| Crystal | Symmetry | Method | Estimated least direct gap [eV] |
|---|---|---|---|
| Zr₇MnCu₁₄Ni₂Se₂₄ | #164 | ML-r2SCAN meta-GGA | 0.38 |
| NaLiCa₄Sb₂O₂ | #14 | ML-r2SCAN+rVV10 | 1.49 |
| Bi₃Lu₅O₁₂ | #230 | ML-r2SCAN+U | 3.21 |
| CsRb₃LaSc₃Se₈ | #123 | ML-HSE06 hybrid DFT | 2.18 |
| AgCaBO₃ | #14 | ML-r2SCAN meta-GGA | 2.35 |
| Li3InF6 | P21/c | ML-r2SCAN meta-GGA | 6.64 |
| LaHfSbO₆ | #11 | ML-r2SCAN+rVV10 | 4.02 |
| RbAgBeSe₂ | #67 | ML-r2SCAN+rVV10 | 2.34 |
| Tl₂Hg(SeO₃)₂ | #166 | ML-r2SCAN meta-GGA | 2.64 |
| NiTi3O6 | Pna21 | ML-r2SCAN meta-GGA | 0.42 |
| Fe₂(WO₄)₃ | #15 | ML-r2SCAN+U | 2.75 |
| K2Ir(ClO3)6 | P-31m | ML-HSE06 hybrid DFT | 1.84 |